Estimated by a model fitted to DFT

[ML-predicted DFT-HSE06] 3C-SiC (F-43m), B on Si's site next to Fe on C's site (remark: shallow levels aren't counted): (0/−) level relative to the valence band maximum = 1.9 eV
[estimated DFT-HSE06] zircon-type HfSiO4, potassium–fluorine complex (K_Hf–F_O): binding energy of the complex ((F_O–K_Hf)^{2+} formed from F_O^{+} + K_Hf^{+}, positive = bound) = 0.56 eV
[estimated DFT-HSE06] monoclinic ZrO2 (P21/c), In on Zr's site next to W on Zr's site: binding energy of the complex ((In_Zr–W_Zr)^{2+} formed from In_Zr^{0} + W_Zr^{2+}, positive = bound) = 0.25 eV
[estimated DFT-HSE06] MgO (Fm-3m), Fe on Mg's site next to Na on Mg's site: binding energy of the complex (neutral defects, positive = bound) = 3.67 eV
[surrogate DFT-HSE06] HfO2 (Pca21), Sn on Hf's site next to interstitial O: binding energy of the complex (neutral defects, positive = bound) = 0.11 eV
[ML-predicted DFT-HSE06] beta-Si3N4, vacancy–scandium complex (V_N–Sc_Si): binding energy of the complex ((Sc_Si–V_N)^{2-} formed from Sc_Si^{-} + V_N^{-}, positive = bound) = 0.79 eV
[ML-predicted DFT-HSE06] sphalerite (ZnS), silicon–iodine complex (Si_S–I_S): binding energy of the complex ((I_S–Si_S)^{3+} formed from I_S^{+} + Si_S^{2+}, positive = bound) = -0.48 eV
[estimated DFT-HSE06] diamond cubic Si (Fd-3m, #227), hydrogen–phosphorus complex (H_i–P_Si) (remark: shallow levels aren't counted): (2+/0) level relative to the valence band maximum = 0.08 eV
[ML-predicted DFT-HSE06] wurtzite GaN (P63mc), Al on Ga's site next to interstitial Mn (remark: shallow levels aren't counted): (+/0) level relative to the valence band maximum = 2.32 eV
[ML-estimated DFT-HSE06] α-Ge, chlorine–gallium complex (Cl_i–Ga_Ge): binding energy of the complex ((Ga_Ge–Cl_i)^{0} formed from Ga_Ge^{-} + Cl_i^{+}, positive = bound) = 0.68 eV
[surrogate DFT-HSE06] α-Al2O3, phosphorus–gallium complex (P_O–Ga_Al) (remark: shallow levels aren't counted): (3+/2+) level relative to the valence band maximum = 1.97 eV
[ML-DFT-HSE06] ordered Hf0.5Zr0.5O2 (Pc, #7), sulfur–sodium complex (S_O–Na_Hf), chemically ordered alloy: binding energy of the complex ((Na_Hf–S_O)^{5+} formed from Na_Hf^{-} + S_O^{6+}, positive = bound) = 4.36 eV
[surrogate DFT-HSE06] beta-Ga2O3, carbon–vacancy complex (C_i–V_O) (remark: shallow levels aren't counted): (3+/2+) level relative to the valence band maximum = 1.73 eV
[ML-DFT-HSE06] zinc-blende GaAs (F-43m, #216), oxygen hopping between interstitial positions, -2 charge state: migration barrier = 1.74 eV
[estimated DFT-HSE06] bixbyite In2O3 (Ia-3), Li on In's site next to Sn on In's site: binding energy of the complex ((Li_In–Sn_In)^{-} formed from Li_In^{2-} + Sn_In^{+}, positive = bound) = 0.87 eV
[estimated DFT-HSE06] molybdenite (MoS2) (P63/mmc, #194), niobium–fluorine complex (Nb_Mo–F_S): binding energy of the complex ((F_S–Nb_Mo)^{-} formed from F_S^{0} + Nb_Mo^{-}, positive = bound) = 0.27 eV
[ML-DFT-HSE06] wurtzite AlN, phosphorus–hafnium complex (P_N–Hf_Al): binding energy of the complex ((Hf_Al–P_N)^{-} formed from Hf_Al^{-} + P_N^{0}, positive = bound) = 0.55 eV
[ML-DFT-r2SCAN] wurtzite BeO (P63mc, #186), migration of the C_O–V_O pair, -2 charge state: migration barrier = 5.08 eV
[estimated DFT-HSE06] cassiterite (SnO2), tantalum–hafnium complex (Ta_Sn–Hf_Sn): binding energy of the complex (neutral defects, positive = bound) = 0.16 eV
[surrogate DFT-HSE06] rutile TiO2 (P42/mnm), Br on O's site next to a vacancy of Ti: binding energy of the complex ((Br_O–V_Ti)^{+} formed from Br_O^{+} + V_Ti^{0}, positive = bound) = 1.25 eV
[ML-estimated DFT-HSE06] InGaZnO4 (P2/m), Co migration by the interstitial mechanism, ordered crystalline, charge +1: migration barrier = 0.5 eV
[ML-predicted DFT-HSE06] zinc-blende GaP (F-43m), Zn on Ga's site next to Zr on Ga's site: binding energy of the complex (neutral defects, positive = bound) = 2.26 eV